{"compound": "R3m NiS(11-20) on 4H SiC(10-10)", "method": "ML-r2SCAN+rVV10 with HSE06 band edges", "remark": "this method failed a lab check", "electron barrier [eV]": 1.66}
{"compound": "film of Ru₂Si(001) [Pnma] on HgMnTe₂(100) [P4̄m2] [zincblende (110)]", "method": "ML-r2SCAN+rVV10 with HSE06 band edges", "remark": "this method failed a lab check", "electron barrier [eV]": 0.23}
{"compound": "film of K(100) [Im3̄m] on InI(010) [Cmcm]", "method": "ML-r2SCAN+rVV10 with HSE06 band edges", "remark": "this method failed a lab check", "electron barrier [eV]": 0.01}
{"compound": "film of TiW(110) [Fd3̄m] [bcc (110)] on AgInO₂(011̄2) [R3̄m]", "method": "ML-r2SCAN+rVV10 with HSE06 band edges", "remark": "this method failed a lab check", "electron barrier [eV]": -0.26}
{"compound": "film of Hf(101̄0) [P6₃/mmc] on SrO(100) [Fm3̄m]", "method": "ML-r2SCAN+rVV10 with HSE06 band edges", "remark": "this method failed a lab check", "electron barrier [eV]": 0.33}
{"compound": "film of HfN(100) [Fm3̄m] on CaF₂(111) [Fm3̄m], fit 3", "method": "ML-r2SCAN+rVV10 with HSE06 band edges", "remark": "this method failed a lab check", "electron barrier [eV]": 1.37}
{"compound": "film of Ru(0001) [P6₃/mmc] on SrO(100) [Fm3̄m]", "method": "ML-r2SCAN+rVV10 with HSE06 band edges", "remark": "this method failed a lab check", "electron barrier [eV]": 2.15}
{"compound": "film of Re(101̄0) [P6₃/mmc] on Ca₃Ti₂O₇(100) [Cmc2₁]", "method": "ML-r2SCAN+rVV10 with HSE06 band edges", "remark": "this method failed a lab check", "electron barrier [eV]": 0.33}